Neither calculated nor measured, every value below is a machine-learned model's estimate of what the named method would find. Some random noise has been added.

We report the ML-r2SCAN dopant segregation energy (positive if the dopant prefers the semiconductor interior to every interface site) for Pt at an interstitial site located at the silicon (110)/Hf₅Ge₃ boundary (remark: an idealized interface) as -3.0 eV.
Checked the ML-r2SCAN dopant segregation energy (best interface site relative to the semiconductor interior, negative if the interface is preferred) for the Zr_i defect at the nickel monosilicide/SiGe (001) interface (remark: an idealized interface) and got -2.8 eV.
In this work, the segregation energy (minimum dopant energy over interface sites minus its energy within the semiconductor) for substitutional Te at the plane of contact between strontium (fcc) and silicon (111) (remark: an idealized interface) at the ML-r2SCAN level is -2.2 eV.
For the Fe interstitial at the SiGe (001) face beneath a layer of amorphous Dy₀.₉Si₀.₁O₁.₅₅ (remark: an idealized interface; a learned potential made the glass), the ML-r2SCAN segregation energy is about -2.2 eV.
For reference, the ML-r2SCAN best-site segregation energy for an interstitial Ti atom at the buried interface of TaRh₃-covered silicon (001) (remark: an idealized interface) is -2.4 eV.
The ML-r2SCAN functional places the best-site segregation energy (interface minus semiconductor interior) for the N interstitial at the interface of silicon (110) with an overlayer of tin (white tin) (remark: an idealized interface) at about -1.1 eV.
